Estimates from a network trained on simulations for real and hypothetical materials (not calculations).

With ML-r2SCAN+rVV10, we obtain for S-ended Ti₂SC (0001) (211 MAX structure) covered by CuAu (101) (remark: this method failed a lab check) an interfacial cleavage energy of 1.58 J/m².
Calculations on Pd(001) on TaN-ended TaN(0001) (ε-TaN structure) with ML-r2SCAN+rVV10 (remark: this method failed a lab check) yield an interfacial cleavage energy of 2.70 J/m².
With ML-r2SCAN+rVV10, we obtain for W-ended W₂B (001) (CuAl2 structure) covered by Fe (110) (remark: this method failed a lab check) an interfacial cleavage energy of 5.48 J/m².
Calculations on Hf-ended HfB₂ (0001) (aluminium diboride structure) covered by Pt (111) with ML-r2SCAN+rVV10 (remark: this method failed a lab check) yield an interfacial cleavage energy of 6.13 J/m².